Wherever a method is named below, the value is a machine-learned estimate of what it would give, not a calculation or measurement. Some random noise has been added.

The ML-predicted DFT-r2SCAN prediction for the relaxed separation work (lower of the values for leaving the impurity on the film or on the substrate) of an overlayer of TiN (001) on WB (112) (α-MoB structure) with 2.6e14 atoms/cm² of aluminum at the buried interface (remark: not checked against measurements) is 0.8 J m-2.
For reference, the ML-predicted DFT-r2SCAN relaxed work of separation (impurity left on the energetically preferred surface) for Tl (0001) bonded to TaN-terminated Ta2N (11-21) (ε-Fe2N structure) with chlorine impurities at 8.8e14 cm⁻² in between (remark: not checked against measurements) is 0.1 J m-2.
As for the Ir (001)/Nb2C (01-11) (anti-CdI2 structure) boundary decorated with 7.9e14 fluorine atoms per square centimetre (remark: not checked against measurements), the work of separation with ML-predicted DFT-r2SCAN comes out at 0.42 J m-2.
Evaluating the interfacial work of separation for Rh (001) in contact with LaScO3 (100) (orthorhombic perovskite structure) across an interface containing 6.6 atoms of fluorine per square nanometre (remark: this method failed a lab check: a work of adhesion's change between two substrates) with ML-predicted r²SCAN+rVV10 gives 2.6 J m-2.
When the Cd (0001)-on-SiC (110) (zinc blende structure) interface carrying 3.7 atoms of fluorine per square nanometre (remark: this method failed its lab check) is treated with ML-predicted r²SCAN+rVV10, the interfacial work of separation (both surfaces relaxed, impurity retained by the one that binds it more strongly) is about 1.6 J m-2.
The ML-predicted DFT-r2SCAN functional places the film-substrate work of separation (including relaxation, with the impurity remaining on the surface where it is more stable) for Au (111) deposited over 14.9 boron atoms per square nanometre on TiSi (001) (FeB structure) (remark: not checked against measurements) at 1.0 J m-2.
Using ML-predicted r²SCAN+rVV10, we find that the relaxed separation work (lower of the values for leaving the impurity on the film or on the substrate) for Ag (111) on TeO2 (101) (paratellurite structure) with 4.6 atoms/nm² of carbon where the two meet (remark: this method failed a lab check: a work of adhesion's change between two substrates) is 0.4 J m-2.
Turning to Ta2O5 (100) (B-type pentoxide structure) covered first with 0.71 ML of carbon and then with Sb (0001) (remark: not checked against measurements), the ML-predicted DFT-r2SCAN work of separation after relaxation amounts to about 0.1 J m-2.
For Sn (100) on V-terminated SrVO3 (001) (cubic perovskite structure) with a sheet density of 4.1e14 chlorine atoms per cm² trapped beneath the film (remark: not checked against measurements), ML-predicted DFT-r2SCAN gives the impurity-modified work of separation as 0.3 J m-2.
For the Ag (001)-on-Ti-terminated Ti5Si3 (0001) (Mn5Si3 structure) interface carrying oxygen at an areal density of 6.3 nm^-2 (remark: not checked against measurements), the ML-predicted DFT-r2SCAN interfacial work of separation is 0.6 J m-2.
Result for a layer of Mo (110) on a substrate of Mo-terminated Mo2B (001) (CuAl2 structure) with manganese at 13.1 atoms per nm² sandwiched between them (remark: not checked against measurements), ML-predicted DFT-r2SCAN level, relaxed film-substrate work of separation: 5.4 J m-2.
